Learned estimates of DFT results (not calculations):

We ran ML-HSE06 on C9H3N3 (space group C2/c) and found that its predicted band gap is 4.0 eV.
We ran ML-G0W0 with spin-orbit coupling on Al4B2As3P3 (space group Pmn2_1) and found that its predicted band gap is 1.8 eV.
When La4YSb5 (space group I4/m) is calculated with ML-HSE06, the predicted band gap is 0.0 eV.
We ran ML-HSEsol on Ga2S3 (space group C2) and found that its predicted band gap is 2.9 eV.
We ran ML-HSE06 on CsKS3N6O3 (space group P-1) and found that its predicted band gap is 4.6 eV.
We ran ML-HSE06 on Ge16H36Ag2N4O5 (space group C2) and found that its predicted band gap is 3.3 eV.
When Cr2TeO6 (space group P4_2/mnm) is calculated with ML-HSE06, the predicted band gap is 3.6 eV.
We ran ML-DD-r2SCANH with spin-orbit coupling on SrZnOSe (space group Cmcm) and found that its predicted band gap is 3.6 eV.
When LiMg2AlS4 (space group I-4) is calculated with an ML model of an optimally tuned hybrid with spin-orbit coupling, the predicted band gap is 5.7 eV.
We ran ML-HSE06 on C6H24B2AsN2 (space group C2/c) and found that its predicted band gap is 5.2 eV.
We ran ML-HSE06 on RbUSbO6 (space group P4_2/m) and found that its predicted band gap is 3.8 eV.
When C14H10Hg2S2 (space group P-1) is calculated with ML-HSE06, the predicted band gap is 3.1 eV.
When Rb16InBi7Cl40 (space group Cm) is calculated with ML-HSEsol, the predicted band gap is 4.2 eV.
We ran ML-HSE06 on RbAcCN3Cl (space group P21/c) and found that its predicted band gap is 4.3 eV.
When CsRb2CdO (space group P4/mmm) is calculated with ML-HSE06, the predicted band gap is 0.0 eV.
When HfMg4Si6Pt21 (space group R3m) is calculated with ML-HSE06, the predicted band gap is 0.0 eV.
We ran ML-HSE06 on LaTh4Sb3Te4 (space group R-3) and found that its predicted band gap is 0.0 eV.
When Ba6P2NSe (space group P2_1/c) is calculated with ML-HSE06, the predicted band gap is 0.0 eV.
We ran ML-HSE06 on Ba2CdB6O12 (space group R-3) and found that its predicted band gap is 6.2 eV.
When SnC (space group R3m) is calculated with ML-DD-RSH-CAM, the predicted band gap is 1.5 eV.
When Mg3ZrO5 (space group C2/m) is calculated with ML-HSE06, the predicted band gap is 5.3 eV.
We ran ML-HSE06 on HgMgO2 (space group R-3m) and found that its predicted band gap is 3.2 eV.
When ZnMoC2 (space group P3m1) is calculated with ML-HSE06, the predicted band gap is 0.0 eV.
We ran ML-HSE06 on FrTl2In6I3Br6 (space group C2) and found that its predicted band gap is 2.1 eV.